Estimated by a model fitted to DFT

Calculations on a film of LiCl(100) on InS(100) with ML-predicted r2SCAN+rVV10 yield an interface separation energy of 0.18 J/m².
With ML-predicted r2SCAN+rVV10, we obtain for a film of Ti3Al(0001) on V3Ge(111) an interface separation energy of 4.04 J/m².
Calculations on P213 PtAl(100) on Pnma ZrPtGe(001) with ML-predicted r2SCAN+rVV10 yield an interface separation energy of 2.75 J/m².
Calculations on a film of PtTe(0001) on NbPd3(101) with ML-predicted r2SCAN+rVV10 yield an interface separation energy of 2.52 J/m².
With ML-predicted r2SCAN+rVV10, we obtain for C2/m NbTe2(20-1) on P21/m TaS3(10-1) an interface separation energy of 0.27 J/m².
Calculations on a film of Pt2Ge3(100) on SrNb4O6(001) with ML-predicted r2SCAN+rVV10 yield an interface separation energy of 1.46 J/m².
Calculations on Rh(111) on YTaO4(−111) (M′-fergusonite structure) with ML-predicted r2SCAN+rVV10 (remark: this method failed a lab check: a work of adhesion's change between two substrates) yield a work of interfacial separation per unit area of 1.17 J/m².
With ML-predicted r2SCAN+rVV10, we obtain for Ce(001) on Nb-ended NbB2(0001) (aluminium diboride structure) (remark: this method has passed no lab check, and failed one on pairs that react) a work of interfacial separation per unit area of 3.37 J/m².
With ML-predicted r2SCAN+rVV10, we obtain for a film of InTe(100) on BaMoO3(100) an interface separation energy of 1.03 J/m².
Calculations on a film of AuZn(111) on Hf5Ge3(0001) with ML-predicted r2SCAN+rVV10 yield an interface separation energy of 3.56 J/m².
With ML-predicted r2SCAN+rVV10, we obtain for a film of Pd3Sn(100) on MgS(100) (remark: this method failed a lab check: work of separation) an interface separation energy of 1.43 J/m².
With ML-predicted r2SCAN+rVV10, we obtain for a film of Sb(0001) on hexagonal Si3N4(0001) (remark: this method failed a lab check: work of separation) an interface separation energy of 1.25 J/m².
With ML-predicted r2SCAN+rVV10, we obtain for a film of Mo5Ge3(110) on LaPb3(110) an interface separation energy of 2.24 J/m².
Calculations on a film of ZrTe(11-20) on Li(110) with ML-predicted r2SCAN+rVV10 yield an interface separation energy of 1.23 J/m².
With ML-predicted r2SCAN+rVV10, we obtain for a film of Cu3Ge(001) on NdSe(100) an interface separation energy of 1.61 J/m².
With ML-predicted r2SCAN+rVV10, we obtain for Fd-3m LuRh2(110) on I-43m Pd16S7(110) an interface separation energy of 3.61 J/m².